Li2BeSnSe4 (lithium beryllium tin selenide) in I-42m, no. 121, Li vacancy by ML-r²SCAN+rVV10 with HSE06 band edges (remark: further charges may be stable) → charge-state transition level (−/0) referenced to the VBM 0.6 eV
C12H14HgN6S2 in P-1, no. 2, S antisite on the Hg site by ML-r²SCAN with HSE06 band edges (remark: further charges may be stable) → charge-state transition level (−/0) referenced to the VBM 2.7 eV
BaZrN2 in P4/nmm, K on Ba's site by ML-r²SCAN with HSE06 band edges (remark: further charges may be stable) → charge-state transition level (−/0) referenced to the VBM 0.0 eV
Ga2Te5 (gallium telluride) in I4/m, no. 87, I incorporated on the Te sublattice by ML-r²SCAN+rVV10 with HSE06 band edges (remark: further charges may be stable) → charge-state transition level (−/0) referenced to the VBM 1.3 eV
As2S3 in P-1, no. 2, Ge incorporated on the As sublattice by ML-r²SCAN+rVV10 with HSE06 band edges (remark: further charges may be stable) → charge-state transition level (−/0) referenced to the VBM 0.9 eV
LaBi3Te6 (lanthanum bismuth telluride) in P21/m, no. 11, N incorporated on the Te sublattice by ML-r²SCAN+rVV10 with HSE06 band edges (remark: further charges may be stable) → charge-state transition level (−/0) referenced to the VBM 0.0 eV
GeF4 in F-43m, no. 216, S incorporated on the F sublattice by ML-r²SCAN with HSE06 band edges (remark: further charges may be stable) → charge-state transition level (−/0) referenced to the VBM 5.7 eV
WS2 in P42nm, S on W's site by ML-DD-RSH-CAM (remark: further charges may be stable) → charge-state transition level (−/0) referenced to the VBM 0.9 eV
Ga3AlO6 in R-3, Cr on Ga's site by ML-r²SCAN with HSE06 band edges (remark: further charges may be stable) → charge-state transition level (−/0) referenced to the VBM 5.4 eV
YMo2SbO9 in C2/c, no. 15, N incorporated on the O sublattice by ML-DD-RSH-CAM (remark: further charges may be stable) → charge-state transition level (−/0) referenced to the VBM 2.3 eV
HfZrO4 in Cmmm, Zr vacancy by ML-r²SCAN with HSE06 band edges (remark: further charges may be stable) → charge-state transition level (−/0) referenced to the VBM 1.1 eV
In11As10P in C2, no. 5, Mg incorporated on the In sublattice by ML-r²SCAN with HSE06 band edges (remark: further charges may be stable) → charge-state transition level (−/0) referenced to the VBM 0.0 eV
Ba2Ga6O11 (barium gallium oxide) in Pnnm, no. 58, K incorporated on the Ba sublattice by ML-r²SCAN with HSE06 band edges (remark: further charges may be stable) → charge-state transition level (−/0) referenced to the VBM 1.2 eV
Cu2GaAlTe4 (copper gallium aluminum telluride) in I-4, no. 82, C incorporated on the Te sublattice by ML-HSE06 (remark: further charges may be stable) → charge-state transition level (−/0) referenced to the VBM 0.1 eV
ZnSiO3 in C2/c, no. 15, N incorporated on the O sublattice by ML-r²SCAN with HSE06 band edges (remark: further charges may be stable) → charge-state transition level (−/0) referenced to the VBM 2.3 eV
Sn(TeO3)2 in P21/c, no. 14, N incorporated on the O sublattice by ML-HSE06 (remark: further charges may be stable) → charge-state transition level (−/0) referenced to the VBM 2.0 eV